All results below come from a machine-learned surrogate that estimates what the named method would give; none is a calculation or measurement. Some random noise has been added.

Modelling the Nb(110)/Ti-terminated Mn5Si3-structured Ti5Si3(0001) interface after the addition of B at 0.83 monolayer coverage (remark: this method has passed no lab check, and failed one on pairs that react) with ML-predicted r2SCAN+rVV10, one finds that the work of separation (relaxed, with the impurity staying on whichever surface gives the lower energy) is 4.8 J/m².
For the Rh(001)/delafossite-structured PdCoO2(01-12) interface with 0.75 ML of O (remark: this method has passed no lab check, and failed one on pairs that react), the interfacial work of separation at the ML-predicted r2SCAN+rVV10 level of theory is 1.5 J/m².
According to ML-predicted DFT (r2SCAN), the film-substrate work of separation (including relaxation, with the impurity remaining on the surface where it is more stable) for Ba(110) on fluorite-structured ThO2(111) with an amount of B equivalent to 1 ML where the two meet (remark: not checked against measurements) equals 0.4 J/m².
Going by ML-predicted DFT (r2SCAN), the work of separation for rock salt-structured VN(001) coated with Ag(111), with 3.6 atoms of Cl per square nanometre at the boundary (remark: not checked against measurements) should be 0.5 J/m².
For the RuAl(110)/rutile-structured IrO2(110) junction incorporating Cl at an areal density of 6.7 nm^-2 (remark: this method has passed no lab check, and failed one on pairs that react), the ML-predicted r2SCAN+rVV10 work of separation is 0.5 J/m².
Density functional theory with ML-predicted hybrid DFT (HSE06) puts the attachment energy (one extra neutral interstitial joining a neutral cluster, positive if bound) for the Cr interstitial added to the vacancy-dopant cluster P2V in Si at 2.9 eV.
Q: What is the ML-predicted DFT (r2SCAN) separation energy per unit area (after relaxation, impurity kept on the side that minimizes the energy) for rutile-structured OsO2(110) covered first with F at a dose of 8.5e14 cm^-2 and then with Au(111) (remark: not checked against measurements)? A: 1.04 J/m².
With exchange and correlation described by ML-predicted hybrid DFT (HSE06), the binding energy (positive if they attract) (between neutral defects) for the Cl_{Ge}-S_{i} associate in diamond-cubic germanium is 2.7 eV.
Evaluating the E_bind (> 0 is attractive) for neutral pair from neutral constituents for the Bᵢ–Ca_Ge center in diamond-cubic Ge with ML-predicted hybrid DFT (HSE06) gives 3.2 eV.
Method: ML-predicted DFT (r2SCAN); property: segregation energy; structure: a substitutional C atom at the boundary between Ge(001) and a film of Re (remark: an idealized interface); value: -1.95 eV.
As for the Os(0001)/ZrO2-terminated cubic perovskite-structured BaZrO3(001) boundary decorated with 12.3 O atoms per square nanometre (remark: not checked against measurements), the separation energy per unit area (after relaxation, impurity kept on the side that minimizes the energy) with ML-predicted DFT (r2SCAN) comes out at about 0.4 J/m².
The ML-predicted r2SCAN+rVV10 prediction for the relaxed film-substrate work of separation of the Na(110)/ZrO2(111) (baddeleyite type) junction incorporating 4.0e14 atoms/cm² of F (remark: this method failed a lab check: a work of adhesion's change between two substrates) is 0.9 J/m².
When C at a site normally held by Ge at the Ge(001) face beneath a layer of WSi2 (remark: an idealized interface) is treated with ML-predicted DFT (r2SCAN), the segregation energy is about -1.3 eV.
With exchange and correlation described by ML-predicted DFT (r2SCAN), the minimum segregation energy (interface minus semiconductor interior, at the most favourable site) for a single S interstitial at the SiGe(001) face beneath a layer of Yb3Ge5 (remark: an idealized interface) is -5.5 eV.
Question: For Ti at an interstitial site at the interface between amorphous Al2O3 and Si3Ge(001) (remark: an idealized interface; a learned potential made the glass), what is the segregation energy (final minus initial energy as the dopant leaves the semiconductor interior for the best interface site) in ML-predicted DFT (r2SCAN)? Answer: -2.15 eV.
